Example 2.3. SrLi2As2 has an ML-estimated phononic thermal conductivity of 2.65 W/(m K). Example 2.3. YbAu4.38Al8Si0.62 has an ML-estimated phononic thermal conductivity of 2.84 W/(m K).